# Surrogate-model predictions for possibly hypothetical materials (not first-principles results)

| crystal | method | remark | result |
|---|---|---|---|
| AlAs0.4375P0.5625/In0.5625Al0.4375As on GaSb(001) | ML-HSE06 + SOC | this method failed a lab check | band offset VBM(AlAs₀.₄₃₇₅P₀.₅₆₂₅) − VBM(In₀.₅₆₂₅Al₀.₄₃₇₅As) -0.16 eV |
| Ge0.90625Sn0.09375/AlAs0.5625Sb0.4375 on InP(001) | ML-HSE06 + SOC | this method failed a lab check | band offset VBM(Ge₀.₉₀₆₂₅Sn₀.₀₉₃₇₅) − VBM(AlAs₀.₅₆₂₅Sb₀.₄₃₇₅) 0.83 eV |
| interface of AlP with Ga₀.₁₈₇₅Al₀.₈₁₂₅As, coherently strained to (001)-oriented GaSb₀.₀₆₂₅P₀.₉₃₇₅ | ML-HSE06 + SOC | this method failed a lab check | band offset VBM(AlP) − VBM(Al₀.₈₁₂₅Ga₀.₁₈₇₅As) -0.81 eV |
| interface of InAs with In₀.₅Al₀.₁₂₅Ga₀.₃₇₅As₀.₂₅P₀.₇₅, coherently strained to (001)-oriented InP | ML-HSE06 + SOC | this method failed a lab check | band offset VBM(InAs) − VBM(In₀.₅Al₀.₁₂₅Ga₀.₃₇₅As₀.₂₅P₀.₇₅) 0.39 eV |